Approximate values: calculated results with some random noise added.

Evaluating the valence band offset E_v(BAs) − E_v(InGaAs2) for cubic BAs (110) grown on tetragonal InGaAs2 (112) [zincblende (110)] with approximate r2SCAN+rVV10 with HSE06 band edges gives 0.11 eV.
Here the valence band offset E_v(PbZrO3) − E_v(BaTiO3) for orthorhombic PbZrO3 (001) grown on tetragonal BaTiO3 (100) is given by approximate r2SCAN+rVV10 with HSE06 band edges as 1.0 eV.
The approximate r2SCAN+rVV10 with HSE06 band edges number for the valence band offset E_v(Cu2HgGeS4) − E_v(GdAlO3) of tetragonal Cu2HgGeS4 (110) grown on orthorhombic GdAlO3 (100) (remark: 4f levels left out) is 1.5 eV.
We consider P212121 Ag2GeO3(001) on Pmmm KAuO2(011), for which the approximate r2SCAN+rVV10 with HSE06 band edges valence band offset E_v(Ag2GeO3) − E_v(KAuO2) is about 0.43 eV.
In the approximate r2SCAN+rVV10 with HSE06 band edges description of tetragonal K2MgH4 (001) grown on trigonal Nd2O2S (01-11) (remark: 4f levels left out), the valence band offset E_v(K2MgH4) − E_v(Nd2O2S) is about 0.32 eV.
Our approximate r2SCAN+rVV10 with HSE06 band edges estimate of the valence band offset E_v(PbZrO3) − E_v(CuGaTe2) for orthorhombic PbZrO3 (100) grown on tetragonal CuGaTe2 (110) is about -1.46 eV.
The valence band offset E_v(ZnS) − E_v(ZnSiO3) obtained with approximate r2SCAN+rVV10 with HSE06 band edges for F-43m ZnS(110) on C2/c ZnSiO3(100) is about 1.98 eV.
At the approximate r2SCAN+rVV10 with HSE06 band edges level, the valence band offset E_v(HfSe3) − E_v(SnO2) for monoclinic HfSe3 (001) grown on tetragonal SnO2 (100) is 2.60 eV.
The approximate r2SCAN+rVV10 with HSE06 band edges prediction for the valence band offset E_v(GaN) − E_v(BaSi2O5) of F-43m GaN(110) on Pnma BaSi2O5(100) is about 2.08 eV.
For the valence band offset E_v(SnTe) − E_v(Y2Ge2O7) of cubic SnTe (100) grown on tetragonal Y2Ge2O7 (001), approximate r2SCAN+rVV10 with HSE06 band edges yields 5.0 eV.
The approximate r2SCAN+rVV10 with HSE06 band edges data give the valence band offset E_v(BaZnO2) − E_v(ZnGeAs2) for P3121 BaZnO2(01-12) on I-42d ZnGeAs2(101) as about -3.14 eV.
The short answer is that the approximate r2SCAN+rVV10 with HSE06 band edges valence band offset E_v(GeS) − E_v(BaPdS2) for orthorhombic GeS (100) grown on orthorhombic BaPdS2 (010) is -0.05 eV.
Checked the approximate r2SCAN+rVV10 with HSE06 band edges valence band offset E_v(NaMgAs) − E_v(Ba2ZnN2) for tetragonal NaMgAs (101) grown on tetragonal Ba2ZnN2 (101) and got about 0.61 eV.
The approximate r2SCAN+rVV10 with HSE06 band edges data give the valence band offset E_v(GaP) − E_v(HfZrO4) for F-43m GaP(110) on P-1 HfZrO4(001) [baddeleyite (001)] as 2.05 eV.
Within approximate r2SCAN+rVV10 with HSE06 band edges, the valence band offset E_v(ZnS) − E_v(Ta2O5) for F-43m ZnS(110) on C2/c Ta2O5(100) comes to about 1.85 eV.
Our approximate r2SCAN+rVV10 with HSE06 band edges estimate of the valence band offset E_v(V2O5) − E_v(Ge2As2Te5) for monoclinic V2O5 (001) grown on trigonal Ge2As2Te5 (0001) is about -2.51 eV.
In approximate r2SCAN+rVV10 with HSE06 band edges, the valence band offset E_v(La2O3) − E_v(TlBr) associated with trigonal La2O3 (0001) grown on cubic TlBr (110) is -0.65 eV.
